# Properties predicted by machine learning for materials that may not exist (not first-principles results)

a-Nb0.43Zr0.37Al0.1Ta0.1O2.215 by ML-r²SCAN+rVV10 (remark: a learned potential made the glass) → material density 5.11 g/cm3
a-Mg0.66Ga0.27Te0.07O1.205 by ML-r²SCAN+rVV10 (remark: a learned potential made the glass) → material density 4.00 g/cm3
a-B13Nb32P46Si9 by ML-r²SCAN (remark: a learned potential made the glass) → material density 5.29 g/cm3
a-S46Si7Te47 by ML-r²SCAN+rVV10 (remark: a learned potential made the glass) → material density 4.10 g/cm3
amorphous B60Co14Ti13P13 by ML-r²SCAN (remark: a learned potential made the glass) → material density 5.14 g/cm3
amorphous Te54Hf31Zn15 oxide by ML-r²SCAN+rVV10 (remark: a learned potential made the glass) → material density 6.45 g/cm3
a-La0.53Y0.27Ba0.2O1.4 by ML-r²SCAN+rVV10 (remark: a learned potential made the glass) → material density 5.70 g/cm3
a-Sb30Se38Te32 by ML-r²SCAN+rVV10 (remark: a learned potential made the glass) → material density 5.49 g/cm3
a-Zr0.6Hf0.28Al0.12O1.94 by ML-r²SCAN+rVV10 (remark: a learned potential made the glass) → material density 6.45 g/cm3
amorphous Pb55Nb30Ba15 oxide by ML-r²SCAN+rVV10 (remark: a learned potential made the glass) → material density 6.80 g/cm3
a-Ga13S87 by ML-r²SCAN+rVV10 (remark: a learned potential made the glass) → material density 2.34 g/cm3
a-P0.53W0.28Ge0.19O2.545 by ML-r²SCAN+rVV10 (remark: a learned potential made the glass) → material density 3.83 g/cm3